Approximate values from a learned model for materials that may not exist (not simulated directly):

Mg5N3 [R-3m] by ML-r2SCAN meta-GGA => estimated bandgap 0.00 eV
RuBC7 [P63/mmc], (0001) surface by ML-DFT (PBEsol) => surface energy σ 0.19 J/m²
Ra2Sr2Ga6O13 [P42/m] by ML-r2SCANh (remark: without LO-TO splitting) => highest-frequency Γ mode without LO–TO splitting 782 cm⁻¹
amorphous Sb30Se39Te31 by ML-r2SCAN+D3 (remark: a learned potential made the glass) => estimated bandgap without tail states 1.01 eV